1. interface between crystalline MoZrN2 and amorphous ZrO2, with 7 interfacial O atoms per nm²: ML-r2SCAN meta-GGA (remark: a learned potential made the glass) unrelaxed work of separation 4.4 J/m²
2. largely disordered MgW on amorphous ZrO2 with 7 O/nm² between them: ML-r2SCAN meta-GGA (remark: a learned potential made the glass) unrelaxed work of separation 3.5 J/m²
3. interface between largely disordered TcAl and amorphous HfO2, with 7 interfacial O atoms per nm²: ML-r2SCAN meta-GGA (remark: a learned potential made the glass) unrelaxed work of separation 3.4 J/m²
4. interface between crystalline NbZr and amorphous ZrO2, with 2 interfacial O atoms per nm²: ML-r2SCAN meta-GGA (remark: a learned potential made the glass) unrelaxed work of separation 3.8 J/m²
5. interface between crystalline Tc3W and amorphous Al2O3: ML-r2SCAN meta-GGA (remark: a learned potential made the glass) unrelaxed work of separation 2.1 J/m²
6. crystalline TaWN2 on amorphous HfO2 with 4.5 O/nm² between them: ML-r2SCAN meta-GGA (remark: a learned potential made the glass) unrelaxed work of separation 4.4 J/m²
7. interface between crystalline PdNb and amorphous HfO2: ML-r2SCAN meta-GGA (remark: a learned potential made the glass) unrelaxed work of separation 2.9 J/m²
8. interface between Ti3W and amorphous HfO2: ML-r2SCAN meta-GGA (remark: a learned potential made the glass) unrelaxed work of separation 3.9 J/m²
9. interface between NiW and amorphous HfO2: ML-r2SCAN meta-GGA (remark: a learned potential made the glass) unrelaxed work of separation 2.4 J/m²
10. interface between largely disordered PtY and amorphous Al2O3: ML-r2SCAN meta-GGA (remark: a learned potential made the glass) unrelaxed work of separation 3.6 J/m²
11. interface between Ag3Pd and amorphous HfO2: ML-r2SCAN meta-GGA (remark: a learned potential made the glass) unrelaxed work of separation 0.7 J/m²
12. interface between GaRh and amorphous HfO2, with 4.5 interfacial O atoms per nm²: ML-r2SCAN meta-GGA (remark: a learned potential made the glass) unrelaxed work of separation 2.9 J/m²
13. largely disordered Pt3La on amorphous ZrO2 with 4.5 O/nm² between them: ML-r2SCAN meta-GGA (remark: a learned potential made the glass) unrelaxed work of separation 3.5 J/m²
14. interface between BaTl and amorphous HfO2, with 4.5 interfacial O atoms per nm²: ML-r2SCAN meta-GGA (remark: a learned potential made the glass) unrelaxed work of separation 2.8 J/m²
15. interface between Ru3W and amorphous ZrO2: ML-r2SCAN meta-GGA (remark: a learned potential made the glass) unrelaxed work of separation 2.3 J/m²
16. crystalline V3Ti on amorphous HfO2 with 4.5 O/nm² between them: ML-r2SCAN meta-GGA (remark: a learned potential made the glass) unrelaxed work of separation 3.6 J/m²
17. crystalline InTiN2 on amorphous ZrO2 with 2 O/nm² between them: ML-r2SCAN meta-GGA (remark: a learned potential made the glass) unrelaxed work of separation 3.4 J/m²
18. interface between VNb and amorphous HfO2: ML-r2SCAN meta-GGA (remark: a learned potential made the glass) unrelaxed work of separation 3.3 J/m²
19. interface between LuTi and amorphous HfO2: ML-r2SCAN meta-GGA (remark: a learned potential made the glass) unrelaxed work of separation 4.1 J/m²
20. interface between Co3Sc and amorphous HfSiO4: ML-r2SCAN meta-GGA (remark: a learned potential made the glass) unrelaxed work of separation 2.3 J/m²
21. interface between AlSr and amorphous Al2O3: ML-r2SCAN meta-GGA (remark: a learned potential made the glass) unrelaxed work of separation 1.9 J/m²
22. interface between crystalline Hf3Au and amorphous HfO2, with 4.5 interfacial O atoms per nm²: ML-r2SCAN meta-GGA (remark: a learned potential made the glass) unrelaxed work of separation 3.8 J/m²
23. interface between CaCd and amorphous Al2O3: ML-r2SCAN meta-GGA (remark: a learned potential made the glass) unrelaxed work of separation 2.3 J/m²
24. crystalline V3WN4 on amorphous HfSiO4 with 7 O/nm² between them: ML-r2SCAN meta-GGA (remark: a learned potential made the glass) unrelaxed work of separation 2.1 J/m²